Formula, Space group, Functional, Surface energy [J/m2]
SrPdF₆(101̄0) surface, #166, ML-DFT (r2SCAN), 0.36